# ML estimates (not first-principles results)

compound	functional	remark	n-type barrier height [eV]
film of ScGe$_{2}$(010) (Cmcm) on Ge$_{2}$As$_{2}$Te$_{5}$(0001) (P-3m1)	ML-r2SCAN+rVV10 with HSE06 band edges	this method failed a lab check	-0.12